Machine-learning estimates

Ca2Ta2O7 (Cmcm) was studied in ML-r2SCAN meta-GGA, where its ionic dielectric constant equals 39.3.

Na2LiAlF6 (Fm-3m) was studied in ML-r2SCAN meta-GGA, where its ionic dielectric constant equals 7.2.

Within ML-r²SCAN and r²SCAN+rVV10, AsSeS (P21) is found to have an ionic dielectric constant of 1.59.

Within ML-r2SCAN meta-GGA, Cs3K4RbGe4O12 (Pna21) is found to have an ionic dielectric constant of 5.7.

Within ML-r²SCAN and r²SCAN+rVV10, RbNdSnS4 (P21) is found to have an ionic dielectric constant of 5.1.

Dy(HCO2)3 (R3m) was studied in ML-r2SCAN meta-GGA, where its ionic dielectric constant equals 4.16.

Within ML-r2SCAN meta-GGA, K2Li2TiO4 (P2_1/c) is found to have an ionic dielectric constant of 5.6.

NiP2S6 (C2) was studied in ML-r²SCAN and r²SCAN+rVV10, where its ionic dielectric constant equals 1.56.

Within ML-r²SCAN and r²SCAN+rVV10, RbSe3 (C2) is found to have an ionic dielectric constant of 2.96.

Within ML-PBEsol+U, NaAg3Ru2O6 (C2/m) is found to have an ionic dielectric constant of 3.48.

Within ML-r²SCAN+rVV10 and HSE06, CsPdCl3 (P6122) is found to have an ionic dielectric constant of 2.09.

Sr3Ca2ZnO6 (P-42m) was studied in ML-r2SCAN meta-GGA, where its ionic dielectric constant equals 19.9.